Estimated by a model fitted to DFT

compound	symmetry	system	method	remark	result
monoclinic ZrO2	-	single Ge atom replacing Zr next to Ba occupying one Zr site	estimated HSE06	shallow levels aren't counted	E(+1/0) − E_VBM 0.65 eV
Si-I	-	vanadium interstitial defect next to a substitutional titanium dopant	surrogate hybrid DFT (HSE06)	shallow levels aren't counted	transition level above valence band (+1/0) 1 eV
cubic In2O3	-	nearest-neighbour configuration of the Ge-on-In substitution and substitutional Si on the O site	ML-HSE06	shallow levels aren't counted	+5/+3 level relative to the VBM 1.38 eV
HfSiO4	I41/amd	nearest-neighbor pair of a beryllium interstitial and beryllium on the hafnium site	surrogate HSE06	shallow levels aren't counted	ε(+2/0) − E_V 0.36 eV